Machine-learning estimates, not calculations

wurtzite aluminium nitride (P6_3mc), La on the Al site neighboring Fe on the Al site / surrogate HSE / binding energy (positive if they attract) (Fe_Al(0) + La_Al(0) → Fe_Al–La_Al(0)) 0.2 eV
α-quartz silicon(IV) oxide, Ga on the Si site neighboring As on the O site / ML-HSE (remark: shallow levels aren't counted) / transition level below conduction band (0/-1) 3.59 eV